Estimated by a model fitted to DFT

Within ML-r²SCAN+rVV10, cubic NaCl(100) covered by cubic BaMoO₃(110) (remark: this method failed a lab check: work of separation) is found to have a work of separation of 0.55 J m⁻². Within ML-r²SCAN+rVV10, F-43m AlP(110) on P-3m1 CaMg2As2(0001) is found to have a work of separation of 0.85 J m⁻². Within ML-r²SCAN+rVV10, hexagonal MoC(101̄0) covered by tetragonal TiAlN₂(001) [rock salt (100)] is found to have a work of separation of 4.55 J m⁻². Within ML-r²SCAN+rVV10, Nb₂C(011̄2) (anti-CdI2 structure) covered by Os(0001) (remark: this method has passed no lab check, and failed one on pairs that react) is found to have a work of separation of 4.27 J m⁻². orthorhombic BaAu₂P₄(001) covered by hexagonal MoS₂(0001) was studied in ML-r²SCAN+rVV10, where its work of separation equals 0.31 J m⁻². Within ML-r²SCAN+rVV10, orthorhombic RuP₂(010) covered by tetragonal Pt₂Si(100) (remark: this method failed a lab check: work of separation) is found to have a work of separation of 2.44 J m⁻². cubic NbO(100) covered by rhombohedral Ti₈C₅(011̄2) was studied in ML-r²SCAN+rVV10, where its work of separation equals 4.98 J m⁻². orthorhombic As₂SO₆(001) covered by hexagonal NbB₂(101̄1) was studied in ML-r²SCAN+rVV10 (remark: this method failed a lab check: work of separation), where its work of separation equals 0.73 J m⁻². hexagonal Ta₅N₆(0001) covered by CsCl-type TiRe(111) was studied in ML-r²SCAN+rVV10, where its work of separation equals 4.19 J m⁻². Within ML-r²SCAN+rVV10, cubic SrTl(110) covered by face-centered cubic Pb(100) is found to have a work of separation of 1.08 J m⁻². rhombohedral MgCN₂(011̄2) covered by cubic BaMoO₃(100) was studied in ML-r²SCAN+rVV10 (remark: this method failed a lab check: work of separation), where its work of separation equals 0.94 J m⁻². tetragonal Zr₃Te(110) covered by antifluorite Rh₂P(110) was studied in ML-r²SCAN+rVV10, where its work of separation equals 4.89 J m⁻².